Machine-learning estimates, not calculations

Compound	Symmetry	Case	Theory	Remark	Result
AlN	-	zinc incorporated on the aluminum sublattice adjacent to vanadium at an interstitial site	ML-HSE	-	binding energy E_b (isolated defects minus complex) for Zn_Al′ + vanadium_i• ⇌ (Zn_Al-vanadium_i)× 1 eV
anatase TiO2	I41/amd	Sn on Ti's site next to Zn on Ti's site	ML-predicted HSE	shallow levels aren't counted	ε(0/2-) − E_v 1.19 eV
4H-SiC	P63mc	K on C's site next to Te on C's site	surrogate HSE	-	binding energy E_b (isolated defects minus complex) for neutral pair from neutral constituents 3.16 eV
beta-Si3N4	-	germanium–tantalum defect pair (Ge_Si–Ta_Si)	surrogate HSE	-	binding energy E_b (isolated defects minus complex) for Fermi energy at the conduction band edge -0.44 eV
m-HfO2	-	barium–vacancy defect pair (Ba_Hf–V_Hf)	estimated HSE	-	binding energy E_b (isolated defects minus complex) for Ba_Hf′′ + V_Hf′′′′ ⇌ (Ba_Hf-V_Hf)′′′′′′ -0.52 eV
GaP	-	germanium interstitial migration, 2- charge state	ML-predicted HSE	-	migration barrier 1.13 eV
C	Fd-3m, cubic	silicon interstitial migration, diamond-cubic, 1- charge state	ML-HSE	-	migration barrier 3.71 eV
α-Al2O3	R-3c, rhombohedral	tungsten–vacancy defect pair (W_Al–V_O)	ML-predicted HSE	-	binding energy E_b (isolated defects minus complex) for W_Al• + V_O• ⇌ (W_Al-V_O)•• 1 eV
2H-MoS2	-	phosphorus–lithium defect pair (P_S–Li_i)	ML-estimated HSE	-	binding energy E_b (isolated defects minus complex) for neutral pair from neutral constituents 2.02 eV
monoclinic ZrO2	-	magnesium–rhenium defect pair (Mg_Zr–Re_Zr)	ML-estimated HSE	shallow levels aren't counted	ε(2-/3-) − E_v 5.11 eV
GaN	-	palladium interstitial migration, 1+ charge state	estimated r²SCAN	-	migration barrier 0.86 eV
Ge	Fd-3m	Ta migration by the interstitial mechanism, diamond-cubic, charge +1	ML-estimated HSE	-	migration barrier 1.59 eV
InGaZnO4	P2/m, monoclinic	iron–magnesium defect pair (Fe_Ga–Mg_Zn), alloy in an ordered configuration	estimated HSE	-	binding energy E_b (isolated defects minus complex) for Fermi energy at the conduction band edge 0.04 eV
cubic CeO2	-	lithium–beryllium defect pair (Li_Ce–Be_i)	ML-predicted HSE	-	binding energy E_b (isolated defects minus complex) for neutral pair from neutral constituents 5.63 eV
c-In2O3	-	fluorine–copper defect pair (F_O–Cu_i)	ML-HSE	shallow levels aren't counted	E_c − ε(3+/2+) 1.57 eV
cubic Y2O3	Ia-3, cubic	chlorine–germanium defect pair (Cl_O–Ge_Y)	ML-estimated HSE	shallow levels aren't counted	ε(4+/2+) − E_v 0.13 eV